# Estimates from a network trained on simulations

crystal & space group & theory & modulus of rigidity [GPa] \\
\hline
tetragonal F7 Rb3 Si1 & P4/mbm, tetragonal & ML-r2SCAN+rVV10 & 16.4 \\
hexagonal As5 Hg2 Ta3 & P6$_3$/mmc, hexagonal & ML-DFT (r2SCAN) & 27.8 \\